Approximate values from a learned model for known or invented materials (not calculations)

GaAs/Mg₀.₈₇₅Hg₀.₁₂₅S heterojunction on a (110) ZnSe substrate by ML-HSE06 + SOC (remark: this method failed a lab check) => electron barrier from the first layer into the second 0.03 eV
GaSb₀.₃₁₂₅As₀.₆₈₇₅/Ge₀.₃₁₂₅Si₀.₆₈₇₅ heterojunction on a (110) GaAs substrate by ML-HSE06 + SOC (remark: this method failed a lab check) => electron barrier from the first layer into the second -0.27 eV
Zn₀.₆₈₇₅Mg₀.₃₁₂₅O/Ga₀.₉₃₇₅Al₀.₀₆₂₅N heterojunction on a (0001) GaN substrate by ML-HSE06 + SOC (remark: this method failed a lab check) => electron barrier from the first layer into the second -0.01 eV
Ga₀.₆₈₇₅In₀.₃₁₂₅As/Ga₀.₇₅In₀.₂₅As heterojunction on a (001) AlAs₀.₇₅P₀.₂₅ substrate by ML-HSE06 + SOC (remark: this method failed a lab check) => electron barrier from the first layer into the second 0.05 eV
In0.75Al0.25As/In0.125Al0.5625Ga0.3125As0.3125Sb0.6875 on GaSb(001) by ML-HSE06 + SOC (remark: this method failed a lab check) => electron barrier from the first layer into the second 0.81 eV
In0.8125Al0.1875As0.5P0.5/In0.5625Al0.3125Ga0.125P on InP(001) by ML-HSE06 + SOC (remark: this method failed a lab check) => electron barrier from the first layer into the second 0.41 eV
In0.375Al0.625P/AlAs0.0625P0.9375 on AlAs0.9375P0.0625(001) by ML-HSE06 + SOC (remark: this method failed a lab check) => electron barrier from the first layer into the second -0.32 eV
In₀.₂₅Ga₀.₇₅As₀.₃₁₂₅Sb₀.₆₈₇₅/Ga₀.₁₂₅Al₀.₈₇₅Sb heterojunction on a (110) CdS₀.₆₂₅Te₀.₃₇₅ substrate by ML-HSE06 + SOC (remark: this method failed a lab check) => electron barrier from the first layer into the second 0.80 eV
Ga₀.₅Al₀.₅P/GaAs heterojunction on a (001) GaAs₀.₇₅P₀.₂₅ substrate by ML-HSE06 + SOC (remark: this method failed a lab check) => electron barrier from the first layer into the second 0.16 eV
In0.5625Ga0.4375P/Hg0.125Zn0.6875Cd0.0625Mg0.125S0.9375Se0.0625 on Si0.90625Ge0.09375(001) by ML-HSE06 + SOC (remark: this method failed a lab check) => electron barrier from the first layer into the second -0.16 eV
Ga₀.₈₇₅In₀.₁₂₅As/In₀.₁₈₇₅Al₀.₈₁₂₅As₀.₈₁₂₅Sb₀.₁₈₇₅ heterojunction on a (001) InP substrate by ML-HSE06 + SOC (remark: this method failed a lab check) => electron barrier from the first layer into the second 0.74 eV
Al₀.₄₃₇₅In₀.₅₆₂₅As/Ga₀.₄₃₇₅In₀.₅₆₂₅As heterojunction on a (110) InP substrate by ML-HSE06 + SOC (remark: this method failed a lab check) => electron barrier from the first layer into the second -0.46 eV
In₀.₆₈₇₅Ga₀.₃₁₂₅As₀.₂₅P₀.₇₅/MgTe₀.₀₆₂₅Se₀.₉₃₇₅ heterojunction on a (001) InP substrate by ML-HSE06 + SOC (remark: this method failed a lab check) => electron barrier from the first layer into the second 0.82 eV
InSb₀.₅₆₂₅P₀.₄₃₇₅/In₀.₁₂₅Al₀.₇₅Ga₀.₁₂₅As₀.₄₃₇₅Sb₀.₅₆₂₅ heterojunction on a (001) InP substrate by ML-HSE06 + SOC (remark: this method failed a lab check) => electron barrier from the first layer into the second 0.64 eV
MgS/GaSb₀.₅As₀.₅ heterojunction on a (001) InP substrate by ML-HSE06 + SOC (remark: this method failed a lab check) => electron barrier from the first layer into the second -0.62 eV
Ga₀.₆₂₅Al₀.₃₇₅As/InP₀.₆₂₅As₀.₃₇₅ heterojunction on a (110) In₀.₂₅Ga₀.₇₅As substrate by ML-HSE06 + SOC (remark: this method failed a lab check) => electron barrier from the first layer into the second -0.37 eV
ZnTe₀.₇₅Se₀.₂₅/In₀.₆₈₇₅Al₀.₃₁₂₅As₀.₆₈₇₅Sb₀.₃₁₂₅ heterojunction on a (110) CdSe substrate by ML-HSE06 + SOC (remark: this method failed a lab check) => electron barrier from the first layer into the second -0.65 eV
Ga₀.₂₅Al₀.₇₅P/Ga₀.₈₁₂₅Al₀.₁₈₇₅P heterojunction on a (001) AlAs₀.₅P₀.₅ substrate by ML-HSE06 + SOC (remark: this method failed a lab check) => electron barrier from the first layer into the second 0.24 eV
AlP₀.₆₂₅As₀.₃₇₅/In₀.₅Al₀.₅As₀.₇₅Sb₀.₂₅ heterojunction on a (001) InP substrate by ML-HSE06 + SOC (remark: this method failed a lab check) => electron barrier from the first layer into the second 0.25 eV
Al₀.₆₈₇₅In₀.₃₁₂₅As/AlSb₀.₃₁₂₅As₀.₆₈₇₅ heterojunction on a (001) GaSb substrate by ML-HSE06 + SOC (remark: this method failed a lab check) => electron barrier from the first layer into the second 0.08 eV
In₀.₆₈₇₅Al₀.₃₁₂₅As₀.₅₆₂₅Sb₀.₄₃₇₅/In₀.₆₈₇₅Ga₀.₃₁₂₅As₀.₁₂₅Sb₀.₈₇₅ heterojunction on a (001) InAs substrate by ML-HSE06 + SOC (remark: this method failed a lab check) => electron barrier from the first layer into the second -0.02 eV
AlAs0.875P0.125/Si0.875Ge0.0625Sn0.0625 on Si0.25Ge0.75(001) by ML-HSE06 + SOC (remark: this method failed a lab check) => electron barrier from the first layer into the second -0.35 eV
InP₀.₉₃₇₅As₀.₀₆₂₅/Hg₀.₂₅Cd₀.₇₅S₀.₃₇₅Se₀.₄₃₇₅Te₀.₁₈₇₅ heterojunction on a (001) Al₀.₅Ga₀.₅Sb substrate by ML-HSE06 + SOC (remark: this method failed a lab check) => electron barrier from the first layer into the second -0.28 eV
Ga₀.₁₂₅In₀.₈₇₅As/AlSb₀.₈₇₅As₀.₁₂₅ heterojunction on a (001) InP substrate by ML-HSE06 + SOC (remark: this method failed a lab check) => electron barrier from the first layer into the second 1.04 eV
Mg₀.₅₆₂₅Cd₀.₄₃₇₅S/Ga₀.₃₁₂₅In₀.₆₈₇₅As heterojunction on a (001) MgS₀.₈₇₅Se₀.₁₂₅ substrate by ML-HSE06 + SOC (remark: this method failed a lab check) => electron barrier from the first layer into the second -0.60 eV
GaP₀.₃₇₅As₀.₆₂₅/Al₀.₈₇₅In₀.₁₂₅P heterojunction on a (001) GaAs substrate by ML-HSE06 + SOC (remark: this method failed a lab check) => electron barrier from the first layer into the second -0.40 eV
In₀.₅Al₀.₅As₀.₇₅P₀.₂₅/HgSe heterojunction on a (001) InP substrate by ML-HSE06 + SOC (remark: this method failed a lab check) => electron barrier from the first layer into the second -1.33 eV
Ga₀.₈₇₅Al₀.₁₂₅N/Al₀.₈₇₅In₀.₁₂₅N heterojunction on a (0001) AlN substrate by ML-HSE06 + SOC (remark: this method failed a lab check) => electron barrier from the first layer into the second 0.42 eV
ZnO/In₀.₀₆₂₅Al₀.₃₇₅Ga₀.₅₆₂₅N heterojunction on a (101̄0) GaN substrate by ML-HSE06 + SOC (remark: this method failed a lab check) => electron barrier from the first layer into the second 0.55 eV
Cd₀.₉₃₇₅Zn₀.₀₆₂₅Te/Hg₀.₁₈₇₅Cd₀.₈₁₂₅Se₀.₁₈₇₅Te₀.₈₁₂₅ heterojunction on a (110) CdTe substrate by ML-HSE06 + SOC (remark: this method failed a lab check) => electron barrier from the first layer into the second -0.48 eV
AlP/Ga₀.₈₇₅Al₀.₁₂₅P heterojunction on a (110) GaP substrate by ML-HSE06 + SOC (remark: this method failed a lab check) => electron barrier from the first layer into the second 0.54 eV
Si0.8125Ge0.1875/Si0.75Ge0.25 on Si(001) by ML-HSE06 + SOC (remark: this method failed a lab check) => electron barrier from the first layer into the second 0.02 eV